Machine-learning estimates for real and hypothetical materials (not simulated directly).

## HgAg2F [P-6m2, hexagonal]
ML-DFT (r2SCAN) results
remark: probably metallic, and in good metals electrons carry most of the heat
theoretical minimum κ_L: 0.457 W m⁻¹ K⁻¹